Estimates for ideal, clean interfaces

- cubic LaTe(100)/cubic TmAu(110): ML-r2SCAN+rVV10 work of separation per unit area 1.25 J m⁻²
- P63/mmc Be(0001) on P63/mmc AlTi4N3(0001): ML-r2SCAN+rVV10 work of separation per unit area 4.63 J m⁻²
- tetragonal GeO2(101)/orthorhombic InPO4(010): ML-r2SCAN+rVV10 work of separation per unit area 0.61 J m⁻²
- L12 VIr3(110)/α-CdP2(100): ML-r2SCAN+rVV10 (remark: this method failed a lab check: work of separation) work of separation per unit area 2.78 J m⁻²